Estimated by a model fitted to DFT

polar orthorhombic HfO2, interstitial nitrogen (N_{i}) diffusion, q=-3 by estimated DFT (r2SCAN) -> migration barrier 1.29 eV
ZrO2 in P21/c, Ca migration by the vacancy mechanism, monoclinic, on Zr's site, paired with a vacancy of Zr, charge -6 by estimated hybrid DFT (HSE06) -> migration barrier 2.31 eV
hexagonal La2O3, interstitial tin (Sn_{i}) diffusion, q=+2 by ML-predicted DFT (r2SCAN) -> migration barrier 1.18 eV
zinc blende ZnSe, diffusion of the W_{Zn}-V_{Zn} complex, q=-1 by ML-DFT (r2SCAN) -> migration barrier 1.9 eV
θ-Al2O3, diffusion of the As_{Al}-V_{Al} complex, q=-1 by estimated DFT (r2SCAN) -> migration barrier 3.1 eV
zinc blende CdTe, diffusion of the N_{Te}-V_{Te} complex, q=0 by ML-estimated hybrid DFT (HSE06) -> migration barrier 1.76 eV
wurtzite GaN, diffusion of the Zr_{Ga}-V_{Ga} complex, q=-2 by ML-estimated DFT (r2SCAN) -> migration barrier 2.39 eV
zinc blende GaSb, diffusion of the Cd_{Ga}-V_{Ga} complex, q=-4 by ML-hybrid DFT (HSE06) -> migration barrier 2.09 eV